Estimates only: a machine-learned model predicted what each named method would give, and no value below is a calculation or measurement. Some random noise has been added.

Evaluating the incremental binding energy (separate cluster and interstitial minus the combined complex, all neutral) for vanadium at an interstitial site attached to a vacancy decorated with four Te on adjacent substitutional sites in Si with ML-HSE06 gives 0.4 eV.
Using ML-HSE06, we find that the binding energy (cost of moving the two defects far apart, all species neutral) for one Zn atom in place of a host Zr atom directly beside Re at a site normally held by Zr in ZrSiO4 is about 2.6 eV.
For the Mg-on-Si substitution at an interface site in the Lu/SiGe(110) stack (remark: an idealized interface), ML-r2SCAN gives the segregation energy (final minus initial energy as the dopant leaves the semiconductor interior for the best interface site) as -2.0 eV.
Question: For the B_Si substitutional defect and Cd substituting for Ge side by side in SiGe, what is the binding energy (separated minus paired, all defects neutral) in ML-HSE06? Answer: about 0.53 eV.
For reference, the ML-r2SCAN+rVV10 interfacial work of separation for an interface holding 12.1 atoms/nm² of H between Au(001) and Si-ended CoSi(111) (FeSi structure) (remark: this method has passed no lab check, and failed one on pairs that react) is 1.3 J/m2.
ML-r2SCAN puts the segregation energy per dopant atom for Sb (arsenic type) on Si(001) with the C_Si substitutional defect at the interface (remark: an idealized interface) at about 0.0 eV.
